crystal & symmetry & system & theory & remark & result \\
\hline
La5PdNb4 & P4/mmm & - & ML-r2SCAN & - & reflectivity for light of wavelength 450 nm 58 % \\
Ac2O3 & P1 & Zr on Ac's site, in the growth that favours it most & ML-r²SCAN with HSE06 band edges & further charges may be stable & formation energy at the VBM for charge state -1 5.9 eV \\
Th$_{5}$Mn$_{4}$Ru & Pbca & - & ML-r2SCAN & - & normalized volume derivative of the magnetic moment, (V/M)(dM/dV) 1.0 \\
Cmcm NiB(110) on I-42m Zr3GeO8(001) & - & - & ML-r²SCAN+rVV10 with HSE06 band edges & this method failed a lab check & hole Schottky barrier 4.2 eV \\
Sr₂ErCu₂FeO₇ & Ima2 & - & ML-r²SCAN+U & - & hole eff. mass (c direction) 0.6 m_0 \\
CsRbB$_{2}$F$_{8}$ & R$\bar{3}$m & - & ML-r²SCAN+U & - & bulk modulus (K) 16 GPa \\
Ti$_{2}$MnRh$_{9}$ & P4/mmm & - & ML-r2SCAN & - & shear sound velocity 3.5 km s⁻¹ \\
Al$_{7}$Tl$_{4}$CrTe$_{6}$ & Amm2 & - & ML-r2SCAN & - & Ranganathan–Ostoja-Starzewski anisotropy index 0.5 \\